Surrogate-model predictions

Crystal & Space group & Case & Method & Result \\
\hline
α-Al$_2$O$_3$ & - & beryllium-lanthanum pair (Be$_{\mathrm{Al}}$–La$_{\mathrm{Al}}$) & ML-predicted HSE06 & binding energy E$_b$ for Be$_{\mathrm{Al}}^{1+}$ + La$_{\mathrm{Al}}^{1+}$ → (Be$_{\mathrm{Al}}$–La$_{\mathrm{Al}}$)$^{2+}$ (energy released on pairing) 1.05 eV \\
cubic ZnS & - & hafnium-hafnium pair (Hf$_{\mathrm{Zn}}$–Hf$_{\mathrm{Zn}}$) & surrogate HSE06 & binding energy E$_b$ for Hf$_{\mathrm{Zn}}^{2+}$ + Hf$_{\mathrm{Zn}}^{2+}$ → (Hf$_{\mathrm{Zn}}$–Hf$_{\mathrm{Zn}}$)$^{4+}$ (energy released on pairing) -1.61 eV \\
zinc-blende InP & - & carbon-scandium pair (C$_{\mathrm{P}}$–Sc$_{\mathrm{In}}$) & ML-predicted HSE06 & binding energy E$_b$ for neutral pair from neutral constituents (energy released on pairing) 0 eV \\
α-quartz SiO2 & P3221 & Ga on Si's site next to Y on Si's site & ML-estimated HSE06 & binding energy E$_b$ for Ga$_{\mathrm{Si}}^{1-}$ + Y$_{\mathrm{Si}}^{0}$ → (Ga$_{\mathrm{Si}}$–Y$_{\mathrm{Si}}$)$^{1-}$ (energy released on pairing) 0.61 eV \\
HfO$_2$ & Pca2$_1$, no. 29 & hydrogen-nickel pair (H$_{\mathrm{i}}$–Ni$_{\mathrm{i}}$) & ML-predicted HSE06 & binding energy E$_b$ for H$_{\mathrm{i}}^{1+}$ + Ni$_{\mathrm{i}}^{0}$ → (H$_{\mathrm{i}}$–Ni$_{\mathrm{i}}$)$^{1+}$ (energy released on pairing) 0.28 eV \\
alpha-quartz GeO$_2$ & P3$_1$21, no. 152 & defect pair of arsenic replacing oxygen and vanadium at an interstitial site & ML-HSE06 & binding energy E$_b$ for Fermi level at the host's own trapped hole's level (energy released on pairing) -1.53 eV \\
3C-GaP & - & beryllium-tin pair (Be$_{\mathrm{Ga}}$–Sn$_{\mathrm{Ga}}$) & ML-predicted HSE06 & binding energy E$_b$ for Be$_{\mathrm{Ga}}^{1-}$ + Sn$_{\mathrm{Ga}}^{1+}$ → (Be$_{\mathrm{Ga}}$–Sn$_{\mathrm{Ga}}$)$^{0}$ (energy released on pairing) 0.39 eV \\
m-ZrO$_2$ & - & calcium-indium pair (Ca$_{\mathrm{Zr}}$–In$_{\mathrm{Zr}}$) & ML-predicted HSE06 & binding energy E$_b$ for Fermi level at the conduction band minimum (energy released on pairing) -0.27 eV \\